Estimates, from a fitted model

For each compound: ML-estimated Debye temperature θ_D [kelvins]; ML-estimated enthalpy of formation [eV/atom]; ML-estimated incompressibility [GPa]
Au4MnSe10 (gold manganese selenide) (R3m) 173 -0.16 41.2
NiFeSe1.85S0.15 256 -0.40 68
LiAl0.985Ga0.015Si (lithium aluminum gallium silicide) 626 -0.27 63
Fm-3m La0.94Hf0.06 142 -0.03 28.6
intermetallic Lu6MnSn3Pd6 209 -0.88 105
InCl3 (indium(III) chloride) 166 -1.40 13.4
intermetallic CoBi 244 0.10 107
K2CoSe2 (potassium cobalt selenide) 185 -1.01 22.8
As2MnRh2 281 -0.48 138
intermetallic W0.17Hf0.83 208 -0.06 116
KRe2O6 (potassium rhenium oxide) (Fd-3m) 350 -1.79 163
TiSiOs 410 -0.79 234
GdSiNi 291 -0.81 107
intermetallic V0.9Nb0.1 357 -0.06 166
Pm-3m ZnFe3C 448 -0.03 178
V0.87Nb0.13 353 -0.05 160